{"compound": "amorphous K-Se-Te-Ag (30 at.% Se, 17 at.% Te and 5 at.% Ag, balance K)", "method": "ML-r2SCAN+rVV10", "remark": "a learned potential made the glass", "gravimetric density [g/cm3]": 4.30}
{"compound": "amorphous AlHfSiON (26 at.% Al, 8.5 at.% Hf, 4.3 at.% Si, 54.5 at.% O and 6.7 at.% N)", "method": "ML-r2SCAN+rVV10", "remark": "a learned potential made the glass", "gravimetric density [g/cm3]": 4.83}
{"compound": "amorphous Co-Si-Nb (22 at.% Si and 20 at.% Nb, balance Co)", "method": "ML-r2SCAN meta-GGA", "remark": "a learned potential made the glass", "gravimetric density [g/cm3]": 7.97}
{"compound": "amorphous W-Al-Mo-Co (32 at.% Al, 13 at.% Mo and 8 at.% Co, balance W)", "method": "ML-r2SCAN meta-GGA", "remark": "a learned potential made the glass", "gravimetric density [g/cm3]": 12.26}
{"compound": "amorphous IGO (Ga:In = 97:3)", "method": "ML-r2SCAN+rVV10", "remark": "a learned potential made the glass", "gravimetric density [g/cm3]": 5.31}
{"compound": "amorphous silicon gallium zinc oxide (Si0.73Ga0.18Zn0.09O1.82)", "method": "ML-r2SCAN+rVV10", "remark": "a learned potential made the glass", "gravimetric density [g/cm3]": 2.76}
{"compound": "amorphous tellurium niobium hafnium oxide (Te0.41Nb0.36Hf0.23O2.18)", "method": "ML-r2SCAN+rVV10", "remark": "a learned potential made the glass", "gravimetric density [g/cm3]": 5.76}
{"compound": "amorphous P-doped Ta2O5 (23 cation % P)", "method": "ML-r2SCAN+rVV10", "remark": "a learned potential made the glass", "gravimetric density [g/cm3]": 6.22}
{"compound": "amorphous SiSrZrAlON (18.6 at.% Si, 10.9 at.% Sr, 8.1 at.% Zr, 2.8 at.% Al, 41 at.% O and 18.4 at.% N)", "method": "ML-r2SCAN+rVV10", "remark": "a learned potential made the glass", "gravimetric density [g/cm3]": 3.84}
{"compound": "amorphous tantalum strontium yttrium aluminum oxide (Ta0.68Sr0.15Y0.09Al0.08O2.105)", "method": "ML-r2SCAN+rVV10", "remark": "a learned potential made the glass", "gravimetric density [g/cm3]": 6.91}
{"compound": "amorphous indium zinc zirconium gallium oxide (In0.31Zn0.3Zr0.25Ga0.14O1.475)", "method": "ML-r2SCAN+rVV10", "remark": "a learned potential made the glass", "gravimetric density [g/cm3]": 5.90}
{"compound": "amorphous IGZO (In:Zn:Ga = 38:32:30)", "method": "ML-r2SCAN+rVV10", "remark": "a learned potential made the glass", "gravimetric density [g/cm3]": 6.03}